CsLaCu$_{2}$Ni$_{7}$O$_{14}$ (space group #139) by ML-r2SCAN+U => bulk modulus K 139 GPa
Li4ZnAs2 (space group R-3m) by ML-DFT (r2SCAN) => bulk modulus K 36.4 GPa
LaRe$_{2}$Si$_{2}$ (space group #139) by ML-DFT (r2SCAN) => bulk modulus K 144 GPa
Rh$_{2}$IrGe$_{2}$ (space group #164) by ML-DFT (r2SCAN) => bulk modulus K 211 GPa
Pd$_{4}$Fe$_{3}$Zn (space group #139) by ML-DFT (r2SCAN) => bulk modulus K 172 GPa
YIrSbO$_{6}$ (space group #149) by ML-DFT (r2SCAN) => bulk modulus K 162 GPa
Sr$_{10}$O(PO$_{4}$)$_{6}$ (space group #143) by ML-DFT (r2SCAN) => bulk modulus K 69 GPa
RbBiTe2 (space group R-3m) by ML-DFT (r2SCAN) => bulk modulus K 27.1 GPa
MgTaCoIr (space group #216) by ML-DFT (r2SCAN) => bulk modulus K 193 GPa
Ti$_{4}$Ga$_{5}$Al$_{2}$ (space group #10) by ML-DFT (r2SCAN) => bulk modulus K 117 GPa
Rh$_{5}$Te$_{8}$ (space group #166) by ML-r2SCAN+rVV10 => bulk modulus K 73 GPa
Zr$_{3}$Zn (space group #123) by ML-DFT (r2SCAN) => bulk modulus K 98 GPa